Estimated by a model fitted to DFT

Ba on Hf's site next to interstitial Fe in monoclinic HfO2 was studied in ML-estimated HSE06, where its defect-pair binding energy for Ba_Hf(0) + Fe_i(+4) → Ba_Hf–Fe_i(+4) equals 0.33 eV.